1L-SnO on a TaN(100) electrode was studied in ML-r2SCAN+rVV10, where its unrelaxed work of separation equals 1.64 J/m².

Within ML-r2SCAN+rVV10, 1L-MoS2 on a NiSi2(111) electrode is found to have a unrelaxed work of separation of 0.37 J/m².

Within ML-r2SCAN+rVV10, monolayer SnS on Pb(110) is found to have a unrelaxed work of separation of 0.48 J/m².

Within ML-r2SCAN+rVV10, 1L-SnS on an Ir(110) electrode is found to have a unrelaxed work of separation of 3.60 J/m².

Within ML-r2SCAN+rVV10, 1L-phosphorene on a Sn(101) electrode is found to have a unrelaxed work of separation of 0.45 J/m².

Within ML-r2SCAN+rVV10, 1L-WSe2 on a VSe2 electrode is found to have a unrelaxed work of separation of 0.31 J/m².

1L-WSSe (S side down) on a Cu3Au(111) electrode was studied in ML-r2SCAN+rVV10, where its unrelaxed work of separation equals 0.72 J/m².

1L-arsenene on an Ir(100) electrode was studied in ML-r2SCAN+rVV10, where its unrelaxed work of separation equals 2.55 J/m².

1L-h-BN on an Ag(111) electrode was studied in ML-r2SCAN+rVV10, where its unrelaxed work of separation equals 0.41 J/m².

monolayer MoSi2N4 on Bi(01-12) was studied in ML-r2SCAN+rVV10, where its unrelaxed work of separation equals 0.29 J/m².

Within ML-r2SCAN+rVV10, 1L-WSe2 on a WSi2(110) electrode is found to have a unrelaxed work of separation of 0.67 J/m².

Within ML-r2SCAN+rVV10, 1L-PdS2 on a NbS2 electrode is found to have a unrelaxed work of separation of 0.31 J/m².

Within ML-r2SCAN+rVV10, 1L-GaSe on a NiAl(110) electrode is found to have a unrelaxed work of separation of 0.32 J/m².

1L-GaS on a Sc(0001) electrode was studied in ML-r2SCAN+rVV10, where its unrelaxed work of separation equals 5.98 J/m².

1L-HfS2 on an Ir(100) electrode was studied in ML-r2SCAN+rVV10, where its unrelaxed work of separation equals 2.03 J/m².

Within ML-r2SCAN+rVV10, 1L-ZrS3 on a TiN(100) electrode is found to have a unrelaxed work of separation of 1.31 J/m².

1L-WSSe (Se side down) on a Rh(100) electrode was studied in ML-r2SCAN+rVV10, where its unrelaxed work of separation equals 1.38 J/m².

Within ML-r2SCAN+rVV10, 1L-PtSe2 on a RuAl(110) electrode is found to have a unrelaxed work of separation of 1.81 J/m².

Within ML-r2SCAN+rVV10, 1L-MoTe2 on a RuAl(110) electrode is found to have a unrelaxed work of separation of 1.53 J/m².

Within ML-r2SCAN+rVV10, 1L-GeSe on a Bi(0001) electrode is found to have a unrelaxed work of separation of 0.40 J/m².

1L-WSi2N4 on a TaC(100) electrode was studied in ML-r2SCAN+rVV10, where its unrelaxed work of separation equals 0.44 J/m².

Within ML-r2SCAN+rVV10, 1L-MoSSe (S side down) on a Fe(100) electrode is found to have a unrelaxed work of separation of 1.83 J/m².

Within ML-r2SCAN+rVV10, 1L-HfSe2 on a TiSe2 electrode is found to have a unrelaxed work of separation of 0.25 J/m².

Within ML-r2SCAN+rVV10, 1L-α-In2Se3 (tetrahedral In down) on a Ni(100) electrode is found to have a unrelaxed work of separation of 3.63 J/m².

Within ML-r2SCAN+rVV10, 1L-SnS on a 1T-TaSe2 electrode is found to have a unrelaxed work of separation of 0.36 J/m².

1L-GaS on a Ta(110) electrode was studied in ML-r2SCAN+rVV10, where its unrelaxed work of separation equals 4.96 J/m².

1L-phosphorene on a Cr(100) electrode was studied in ML-r2SCAN+rVV10, where its unrelaxed work of separation equals 6.57 J/m².

Within ML-r2SCAN+rVV10, 1L-SnSe2 on a CoSi2(110) electrode is found to have a unrelaxed work of separation of 3.51 J/m².

1L-SnS2 on a 1T-TaSe2 electrode was studied in ML-r2SCAN+rVV10, where its unrelaxed work of separation equals 0.24 J/m².

1L-HfS2 on an AuIn2(111) electrode was studied in ML-r2SCAN+rVV10, where its unrelaxed work of separation equals 0.50 J/m².

Within ML-r2SCAN+rVV10, 1L-MoSe2 on a Nb(110) electrode is found to have a unrelaxed work of separation of 1.70 J/m².

Within ML-r2SCAN+rVV10, 1L-antimonene on an Os(0001) electrode is found to have a unrelaxed work of separation of 1.84 J/m².